crystal & symmetry & system & functional & remark & (0/+1) level relative to the valence band maximum [eV] \\
\hline
B5C2 & Aea2 & N replacing C (NC) & ML-HSE & further charges may be stable & 2.33 \\
ordered Sr0.5Ca0.5P & P-62m & O replacing P (OP) & ML-DD-RSH-CAM & further charges may be stable & 0.24 \\
HgIn4Sb4Se & R3m & Se antisite on the Sb site (SeSb) & ML-r2SCAN+rVV10 with HSE06 band edges & further charges may be stable & 0.18 \\
Zr2N2Se & P6_3/mmc & Mn replacing Zr (MnZr) & ML-r2SCAN with HSE06 band edges & further charges may be stable & 0.06 \\
Ga2AlN3 & Imm2 & P replacing N (PN) & ML-r2SCAN with HSE06 band edges & further charges may be stable & 0.72 \\
ordered Sn0.875Ge0.125O2 & Immm & F replacing O (FO) & ML-HSE & further charges may be stable & 2.85 \\
ordered Mg0.5Hg0.5SnN2 & I-4 & Hf replacing N (HfN) & ML-r2SCAN+rVV10 with HSE06 band edges & further charges may be stable & 1.05 \\
ordered MgBr0.5Cl1.5 & R-3m & H interstitial (H_i) & ML-DD-RSH-CAM & further charges may be stable & 4.90 \\
Bi(HSeO3)(SeO3) & Cc & F replacing O (FO) & ML-DD-RSH-CAM & further charges may be stable & 3.39 \\
SnNb2O6 & C2/c & Ta on Sn's site & ML-DD-RSH-CAM & further charges may be stable & 2.37 \\
GeHfO4 & P3_121 & O self-interstitial (O_i) & ML-HSE & further charges may be stable & 1.36 \\
RbOH·H2O & Cmc2_1 & La replacing Rb (LaRb) & ML-r2SCAN with HSE06 band edges & further charges may be stable & 5.64 \\
ZrNI & Pmmn & interstitial I & ML-HSE & further charges may be stable & 1.03 \\
ordered Ga0.25Al0.75Sb & I-42m & Sb self-interstitial (Sb_i) & ML-HSE & further charges may be stable & 0.60 \\
NdOF & R-3m & Nd self-interstitial (Nd_i) & ML-r2SCAN with HSE06 band edges & further charges may be stable; 4f levels left out & 4.94 \\
Sr2MgWO6 & I4/m & Fe on Mg's site & ML-r2SCAN with HSE06 band edges & further charges may be stable & 3.29 \\
BaGeTeO6 & P312 & Ba antisite on the Ge site (BaGe) & ML-r2SCAN with HSE06 band edges & further charges may be stable & 1.55 \\
GaAsN2 & I-42d & B replacing N (BN) & ML-HSE & further charges may be stable & 0.54 \\
CsAg5Te3 & P42/mnm & Ag-site Ho & ML-DD-RSH-CAM & further charges may be stable; 4f levels left out & 0.61 \\
Co2O3 & C2/m & Cl replacing O (ClO) & ML-r2SCAN with HSE06 band edges & further charges may be stable & 2.12 \\
ordered Ba0.5Sr0.5TeMoO6 & C2/c & N replacing O (NO) & ML-HSE & further charges may be stable & 1.54 \\
SrMoO4 & I4_1/a & Sr self-interstitial (Sr_i) & ML-r2SCAN with HSE06 band edges & further charges may be stable & 4.41 \\
ordered Mg0.25Zn0.75S & I-42m & S self-interstitial (S_i) & ML-r2SCAN with HSE06 band edges & further charges may be stable & 0.56 \\
NaSi & C2/c & Sn on Si's site & ML-HSE & further charges may be stable & 0.04 \\